Predictions of a model fitted to DFT for known or invented materials (not simulated directly).

[ML-HSE06 with spin-orbit coupling where it matters, averaged at 300 K, over all directions] monoclinic KBaInSe3 (space group Cm): HSE06 mean hole effective mass m_h* = 1.05 m_e
[ML-HSE06 hybrid DFT] trigonal thulium oxyselenide (space group P-3m1) (remark: 4f levels left out): estimated VBM–CBM gap = 3.12 eV